Estimates, from a fitted model

Columns: ML-estimated lattice constant a [ångströms]; ML-estimated hardness [GPa]; ML-estimated bulk modulus [GPa]; ML-estimated modulus of elasticity [GPa]; ML-estimated highest phonon frequency [cm⁻¹]
Cd0.94Zn0.06Se [P63mc] is 4.350, 0.92, 54, 44, 209
Zr0.92Mn0.08BRh3 [Pm-3m] is 4.778, 7.1, 233, 240, 465
CeSiSe [P4/nmm] is 4.292, 4.74, 69, 110, 337
Sr1.98Mg0.02NiWO6 [I4/m] is 5.507, 8.1, 153, 170, 855
Sm33Co13B18C34 [Im-3m] is 5.260, 10.1, 133, 180, 1085
BaHo2Fe2O7 [P42/mnm] is 4.663, 7.5, 153, 180, 690
Yb2Si6Rh7 [P-421m] is 6.54, 9.8, 197, 200, 435
FeSn2(CBi)6 [P-3] is 6.46, 3.04, 50.0, 65, 830